Neural-network predictions for real and hypothetical materials (not calculations):

* tetragonal LiCeSbO (space group P4/nmm, no. 129): ML-DFT (r2SCAN) estimated Eg 0.00 eV
* F-43m BeS(110) on Pnma SrV2O6(001), fit 2: ML-r2SCAN+rVV10 (remark: this method failed a lab check) work per unit area to separate the interface into two free surfaces 0.76 J/m2
* tetragonal calcium magnesium palladium arsenide (Ca2MgPd3As4) (space group P-4m2, no. 115): ML-DFT (r2SCAN) formation energy -0.82 eV/atom
* hexagonal scandium arsenide (Sc5As3) (space group P63/mcm, no. 193), (11-22)-oriented surface: ML-DFT (r2SCAN) work function Φ 3.30 eV
* monolayer Bi2Se3 on Bi(0001): ML-r2SCAN+rVV10 with HSE06 band edges (remark: this method failed a lab check) electron Schottky barrier -0.77 eV
* crystalline Sr3Ni deposited on amorphous Al2O3: ML-DFT (r2SCAN) (remark: a learned potential made the glass; this method failed a lab check) effective work function of the metal on the dielectric 3.17 eV
* trigonal SeO (selenium monoxide) (space group P31, no. 144): ML-r2SCAN+rVV10 estimated Eg 1.61 eV
* tetragonal cadmium gallium aluminum telluride (CdGaAlTe4) (space group I-4, no. 82), (110)-oriented surface, from the bulk band edges: ML-DFT (r2SCAN) ionization energy 5.66 eV
* In2SnI2Br2 (space group C2/m): ML-r2SCAN+rVV10 hole effective mass mh* 0.46 m₀
* melt-quenched amorphous Al15.4Hf11.8Ti8.6O64.1: ML-DFT (r2SCAN) (remark: a learned potential made the glass) DC dielectric constant 16.1
* triclinic gold strontium iridium oxide (Au3SrIr2O9) (space group P1, no. 1), gold–strontium anti-site defect pair, charge: 0: ML-DFT (r2SCAN) site-exchange energy for two neighboring atoms 2.25 eV
* amorphous Ge16Te21S37Se26: ML-r2SCAN+rVV10 (remark: a learned potential made the glass) elastic modulus 14.6 GPa
* triclinic lithium strontium chromium selenide (Li2SrCr2Se5) (space group P-1, no. 2), neutral lithium vacancy defect, Li-rich regime: ML-r2SCAN+rVV10 formation energy 2.49 eV
* orthorhombic radium platinum selenide (Ra3PtSe2) (space group Immm, no. 71): ML-r2SCAN+rVV10 hole effective mass mh* 1.08 m₀
* melt-quenched amorphous Si20.1Y12.2Al3.6O64: ML-r2SCAN+rVV10 (remark: a learned potential made the glass) formation energy per atom -3.30 eV/atom
* orthorhombic LaYAs6Pt3Pb (space group Pnma, no. 62): ML-DFT (r2SCAN) bulk modulus 105 GPa
* orthorhombic MgReSi2W (space group Pnma, no. 62): ML-DFT (r2SCAN) bulk modulus 193 GPa
* Cu5Sn4 (space group P21/c), (010) surface: ML-DFT (r2SCAN) specific surface energy 0.85 J/m2
* MgPt2 (space group Fd-3m), (331) surface: ML-r2SCAN+rVV10 work function Φ 4.44 eV
* tetragonal CaRhCr intermetallic (space group P4/nmm, no. 129): ML-r2SCAN+rVV10 bulk modulus 66 GPa
* tetragonal zirconium palladium bismuth antimonide (Zr3Pd4Bi2Sb2) (space group I-42m, no. 121), (001)-oriented surface, from the bulk band edges: ML-hybrid DFT (HSE06) ionization energy 4.35 eV
* AuTc deposited on amorphous Al2O3: ML-DFT (r2SCAN) (remark: a learned potential made the glass; this method failed a lab check) effective work function of the metal on the dielectric 4.70 eV
* Cd2InO2(BO3) (space group Pbam), Rh on B's site: ML-hybrid DFT (HSE06) (remark: further charges may be stable) (0/+1) donor level above the valence band 1.13 eV
* Hg0.4375Zn0.5625S0.5Se0.5/ZnSe on ZnS0.75Se0.25(110): ML-HSE06+SOC (remark: this method failed a lab check) electron barrier from Hg0.4375Zn0.5625S0.5Se0.5 into ZnSe 0.95 eV